Estimates, from a fitted model

For each compound: ML-estimated formation enthalpy [eV/at.]; ML-estimated bulk modulus B [GPa]; ML-estimated Debye temperature [K]
Na3GaH6 = -0.18, 19.1, 376
Ti9B2Mo7 = -0.31, 185, 434
Ca2As = -1.09, 48.7, 319
K2TaMoBr6Cl3 = -1.40, 11.7, 120
Na2Ge2O5 = -2.05, 56, 412
RhGa5 = -0.35, 98, 306
La8P7 = -1.71, 87, 293
Hf2TmFe2OF13 = -3.54, 87, 339
NdZn4 = -0.37, 74, 298
Gd2Pt3Au = -0.97, 152, 225
GdTe0.15S0.85F = -3.21, 95, 310
ZnTeO4 = -1.38, 162, 474
RbTaN2 = -1.01, 68, 252
Ca3As2 = -1.28, 44.5, 296
OMo2 = -0.75, 271, 398
Bi2SnS4 = -0.40, 40.2, 204
LiHoS2 = -2.10, 52, 312
Fe2TiGe = -0.46, 197, 569
FCu2 (P6_3/mmc, No. 194) = -0.85, 97, 281
ScClO = -3.34, 42.5, 358
Nd4O9Tl2 = -2.77, 135, 317
Cu3TlO2 = -0.55, 38.0, 164
SrCuCS4 = -0.81, 33.3, 255
K3YP2F16 = -3.29, 20.8, 247